These calculated values have been blurred a little, so none is exact

zinc telluride (ZnTe) (F-43m), interstitial helium diffusion, zinc-blende, q=0 by approximate HSE → 3D migration barrier 0.79 eV